In0.5625Al0.0625Ga0.375As/AlP heterojunction, strained to GaAs (110)
functional: ML-HSE06 + spin-orbit coupling
remark: this method failed a lab check
valence band offset (In0.5625Al0.0625Ga0.375As relative to AlP): 1.13 eV